Estimates for ideal, clean interfaces

When Ta2AlC(0001) on top of LaGaO3(001) is calculated with ML-r2SCAN+rVV10 (remark: this method failed a lab check: work of separation), the work of separation is 2.9 J/m2.
When Ag3Sn(001) on top of Ti3Ge(110) is calculated with ML-r2SCAN+rVV10, the work of separation is 2.3 J/m2.
When Au(111) on top of Hf(10-11) is calculated with ML-r2SCAN+rVV10, the work of separation is 4.03 J/m2.
We ran ML-r2SCAN+rVV10 on AlB2-type YSi2(10-11) on top of PtSi(101) and found that its work of separation is 2.2 J/m2.